# Machine-learning estimates for possibly hypothetical materials

| compound | space group | system | method | ionization energy [eV] |
|---|---|---|---|---|
| Sr₂GeTe₂Se₂ (-111) surface | P-1 | from the bulk band edges | ML-r2SCAN+rVV10 | 4.74 |
| Cu₂HfTe₂S (31-2) surface | C2/m | from the bulk band edges | ML-r²SCAN | 4.63 |
| Ag₂FeSnS₄ (010) surface | Pmn2₁ | from the bulk band edges | ML-HSE | 5.87 |
| SrSnSiO5 | C2/c | (110) surface, from the bulk band edges | ML-HSE | 8.27 |
| Sr₃Mg₂Cu₂As₄ (0001) surface | P-3m1 | from the bulk band edges | ML-r²SCAN | 2.70 |
| YAsSe₃ (012) surface | P2₁/m | from the bulk band edges | ML-HSE | 5.77 |
| Mg₃ScN₃ (20-21) surface | P6₃/mmc | from the bulk band edges | ML-r²SCAN | 3.65 |
| Li2TlInS4 | I-4 | (110) surface, from the bulk band edges | ML-r²SCAN | 6.52 |
| CdZr(BO₃)₂ (0001) surface | R-3c | from the bulk band edges | ML-HSE | 7.01 |
| CaAuGaO₄ (011) surface | P1 | from the bulk band edges | ML-r²SCAN | 5.91 |
| BiYS₃ (201) surface | Pnma | from the bulk band edges | ML-HSE | 6.29 |
| K₂Sr₃Si₈ (210) surface | P-43m | from the bulk band edges | ML-HSE | 3.49 |
| LaCeSOF2 | P-1 | (011) surface, from the bulk band edges | ML-r²SCAN | 3.63 |
| Y₆ZnSi₂S₁₄ (0001) surface | P3 | from the bulk band edges | ML-r2SCAN+rVV10 | 6.06 |
| SrAgVO₄ (101) surface | P2₁/m | from the bulk band edges | ML-r²SCAN | 6.00 |
| Sr₂CaIn₂P₄ (010) surface | C2/m | from the bulk band edges | ML-r2SCAN+rVV10 | 3.83 |
| BaB₂Se₄ (100) surface | I4/m | from the bulk band edges | ML-HSE | 6.01 |
| GaAlAs2 | Pmc21 | (120) surface, from the bulk band edges | ML-HSE | 5.46 |
| In2TeSe2 | Ccce | (310) surface, from the bulk band edges | ML-r²SCAN | 5.92 |
| NaLiZnSb2O7 | Pmc21 | (110) surface, from the bulk band edges | ML-HSE | 7.92 |
| RbTaO₃ (110) surface | P-1 | from the bulk band edges | ML-r²SCAN | 4.78 |
| La3NO3 | Pnma | (101) surface, from the bulk band edges | ML-r²SCAN | 3.18 |
| behoite (Be(OH)₂) | - | (011) surface, from the bulk band edges | ML-r²SCAN | 7.42 |
| Mg₂₆ZnS₂₇ (110) surface | F-43m | from the bulk band edges | ML-HSE | 7.13 |
| Li₁₆Nb₂ON₈ (10-14) surface | R-3 | from the bulk band edges | ML-r²SCAN | 3.86 |
| In4AsP3 | Amm2 | (011) surface, from the bulk band edges | ML-r2SCAN+rVV10 | 5.14 |
| EuSnF7 | P21 | (100) surface, from the bulk band edges | ML-r²SCAN | 9.42 |
| CaGeO₃ (11-20) surface | R-3c | from the bulk band edges | ML-r²SCAN | 7.44 |
| SbTeSe (51-2) surface | C2/m | from the bulk band edges | ML-r2SCAN+rVV10 | 4.83 |
| Tl₃VSe₄ (201) surface | Pnma | from the bulk band edges | ML-HSE | 5.59 |
| AgBO₂ (01-15) surface | R-3m | from the bulk band edges | ML-HSE | 6.21 |
| CaCO3 | Pnma | (101) surface, from the bulk band edges | ML-HSE | 6.99 |